Estimates, from a fitted model

For each compound: ML-estimated band gap [electronvolts]; ML-estimated thermal conductivity [W m⁻¹ K⁻¹]; ML-estimated highest zone-centre phonon frequency [cm-1]
C0.6N0.4: 4.59 32.9 1965
Co2.58Ni0.42O4: 1.31 7.7 667
Nd0.2Bi0.8I3: 1.75 0.333 164
Cs3Sr3InAs4: 1.07 0.71 201
AsBrCd6I6Se4: 2.18 0.416 250
AgCsDy2S4: 2.28 1.13 300
BaCl2Hg2O2: 3.00 0.82 559
MgRbBr3 [P63/mmc]: 6.22 0.71 291
Al1.95Ga0.05O3: 8.48 16.4 807
Br2Mo2Se [Cmcm, No. 63]: 1.55 1.77 341
Ag3Er2RbSe5: 1.78 0.64 205
Cd3Sc4Se8Te: 1.34 1.46 278
Sn0.7Ge0.3Se: 0.92 0.88 206
Cd8La3Li3Se12Te2: 1.70 0.75 295
NdO0.35F0.65BiS2: 1.05 1.37 413
BaNa2S8Sn3: 2.16 0.88 366
In0.48Ce7.52Sb2S15: 1.85 0.85 331
RuSi0.5Te0.5: 0.61 11.7 423
AgBiBr4: 2.42 0.248 172
BaH9Mn: 2.61 2.24 2015
BBrCoO9P2Zn [P-1, No. 2]: 3.84 2.34 1335
AsO6Pb2Sc: 3.20 1.74 844
Ga3K3S20Si7: 3.72 1.34 601
Li0.1Na0.9PO3: 7.16 1.80 1252
AlBaFeI2O3: 2.63 1.78 827
Rb0.28Cs0.72PbI3: 1.91 0.238 121
ZrAl0.92F0.08Ru2 [Fm-3m]: 0.50 12.7 329
InAl1.9Ga0.1Sb3: 1.22 5.4 326
SnRe0.001Se1.999: 1.18 5.8 248
RbGeGaS4: 3.36 1.40 456
SrSn0.94Al0.06O3: 4.34 4.07 778
AgCu2PSe4: 1.44 0.72 386